{"compound": "ZnRaU2O8", "space_group": "P2/m", "method": "ML-r2SCAN meta-GGA", "bulk elastic modulus [GPa]": 101}